Compound & Space group & Functional & ρ [g/cm³] \\
\hline
Zn$_3$Ga$_{10}$Cu$_2$Ru$_5$ & #143 & ML-SCAN & 8.8 \\
Zr$_2$IrAu & #11 & ML-r2SCAN & 12 \\
Mn$_2$Ga$_2$O$_7$ & #227 & ML-r2SCAN+U & 5.7 \\
GaCoCuNi17 & Amm2 & ML-r2SCAN & 9 \\
NaLaCl$_4$ & #15 & ML-r2SCAN+rVV10 & 3.3 \\
Sc$_3$Rh$_3$Ge$_2$Si & #189 & ML-r2SCAN & 7.1 \\
C$_{30}$H$_{25}$BBr$_3$N$_6$Tl & #146 & ML-r2SCAN+rVV10 & 2.1 \\
MgSb2F12 & P-1 & ML-r2SCAN+U+rVV10 & 4.3 \\
MgHo$_5$ & #189 & ML-r2SCAN & 7.9 \\
SrCa(O2)2 & C2 & ML-r2SCANh & 3.9 \\
Nb$_2$VTa & #123 & ML-r2SCAN & 10 \\
La$_4$TiSn$_8$ & #25 & ML-r2SCAN & 6.9 \\
Ca8RhAu2 & C2/m & ML-r2SCAN & 3.9 \\
ScSb$_2$Se$_4$Br & #8 & ML-r2SCAN+rVV10 & 5.2 \\
strontium chloride & #62 & ML-r2SCAN+rVV10 & 3.3 \\
La4CuGaAs2F2 & C2/m & ML-r2SCAN & 6.2 \\